Q: What does ML-r2SCAN meta-GGA give for LaN$_{8}$Pt$_{8}$Y$_{7}$ (P6$_{3}$/m, no. 176)?
A: The electrical resistivity at 300 K is 44.5 uOhm cm.

Q: What does ML-r²SCAN+U give for AgCu$_{3}$Na$_{2}$O$_{6}$ (P-1, no. 2)?
A: The enthalpy of formation is -0.88 eV/atom.

Task: estimate the ML-r2SCAN meta-GGA result for the (11-1) surface of O$_{5}$SbV (C2/c, no. 15) (from the bulk band edges).
Answer: ionization potential 8.64 eV

Q: What does ML-r2SCAN meta-GGA give for Ga$_{4}$Mn$_{3}$N$_{2}$Zn$_{18}$ (C2/m, no. 12)?
A: The free-carrier plasma frequency is 3.22 eV.

Task: estimate the ML-HSE06 on a learned potential's paths result for migration of the O interstitial in Ce$_{9}$Cu$_{2}$O$_{20}$ (I4$_{1}$/a, no. 88) (ion charge: 2, path: the easiest).
Answer: diffusion energy barrier 1.31 eV

Q: What does ML-r2SCAN meta-GGA give for crystalline Ru$_{3}$Pt deposited on amorphous HfSiO$_{4}$, interfacial oxygen 4.5 nm⁻² (remark: a learned potential made the glass)?
A: The unrelaxed work of adhesion is 0.95 J/m².

Q: What does ML-r2SCAN meta-GGA give for Cd$_{3}$Zn deposited on amorphous Al$_{2}$O$_{3}$ (remark: a learned potential made the glass)?
A: The unrelaxed work of adhesion is 0.53 J/m².

Q: What does ML-r2SCAN meta-GGA give for Na3Np2WN6 (P-1)?
A: The electron effective mass is 3.4 m_0.

Task: estimate the ML-r²SCAN+rVV10 result for non-crystalline Nb$_{0.8}$Zr$_{0.2}$O$_{x}$ (remark: a learned potential made the glass).
Answer: modulus of elasticity 77 GPa

Q: What does ML-r²SCAN+rVV10 give for non-crystalline BCH (atomic ratio B:C:H = 21:75:4, density 2.732 g/cm³) (remark: a learned potential made the glass)?
A: The formation energy is 0.52 eV/atom.

Task: estimate the ML-r2SCAN meta-GGA result for SrZn2V2 (I4/mmm).
Answer: K$_{0}$ 56 GPa

Q: What does an ML model of a dielectric-dependent hybrid with spin–orbit coupling give for the junction between β-AlGaO$_{3}$ and β-In$_{2}$O$_{3}$ on a (001) β-In$_{0.25}$Ga$_{1.75}$O$_{3}$ substrate (remark: this method failed a lab check)?
A: The CBO (β-In$_{2}$O$_{3}$ − β-AlGaO$_{3}$) is -1.88 eV.

Task: estimate the ML-r2SCAN meta-GGA result for a dilute Ag dopant in cobalt (Co) (P6$_{3}$/mmc, no. 194).
Answer: E$_{sol}$ relative to the pure solute element 1.71 eV

Task: estimate the ML-r²SCAN+rVV10 result for a RhSi(110)/YF$_{3}$(010) junction (remark: this method failed a lab check).
Answer: interface separation energy 0.36 J/m²

Task: estimate the ML-r2SCAN meta-GGA result for LaPd$_{2}$Te (P6$_{3}$/mmc, no. 194).
Answer: enthalpy of formation -1.02 eV/atom

Task: estimate the ML-r²SCAN+rVV10 with HSE06 band edges result for ZrN(100)/WSi$_{2}$N$_{4}$ monolayer (remark: this method failed a lab check).
Answer: Schottky barrier height for electrons -0.05 eV

Q: What does ML-r2SCAN meta-GGA give for the (101) surface of AgCo$_{2}$La$_{2}$ (Cmmm, no. 65)?
A: The E$_{surf}$ is 0.89 J/m².

Task: estimate the ML-r2SCAN meta-GGA result for a-Fe61Co22Al17 (remark: a learned potential made the glass).
Answer: formation energy -0.03 eV/atom

Task: estimate the ML-r²SCAN+rVV10 result for V$_{4}$H$_{35}$C$_{6}$N$_{11}$O$_{23}$ (C2/c, no. 15).
Answer: enthalpy of formation -1.02 eV/atom

Task: estimate the ML-r2SCAN meta-GGA result for amorphous As oxynitride with 23% N (remark: a learned potential made the glass).
Answer: estimated gap with tail states 2.49 eV

Q: What does ML-r2SCAN meta-GGA give for Y5AlGe5 (P63/mmc)?
A: The shear modulus is 53 GPa.

Q: What does ML-r2SCAN meta-GGA give for the (102) surface of SmRuPO (P4/nmm)?
A: The work function φ is 3.81 eV.

Task: estimate the ML-r²SCAN+rVV10 result for non-crystalline Si$_{0.78}$Ga$_{0.22}$O$_{x}$ (remark: a learned potential made the glass).
Answer: modulus of elasticity 64 GPa

Task: estimate the ML-r²SCAN+rVV10 result for CuMgScTe$_{3}$ (P2$_{1}$/m, no. 11).
Answer: electron effective mass 0.50 m_0